Neural-network predictions for materials that may not exist:

Calculations on Fr2CsGdCl6 (space group Fm-3m) with ML-HSEsol yield a predicted energy band gap of 6.29 eV.
With ML-HSE06, we obtain for Mn3Cd6P4N2 (space group P-62m) a predicted energy band gap of 0.00 eV.
Calculations on RbTl2AuF6 (space group C2221) with ML-HSE06 yield a predicted energy band gap of 3.52 eV.
With ML-HSE06, we obtain for Tl2CoNp3O12 (space group R-3m) a predicted energy band gap of 2.33 eV.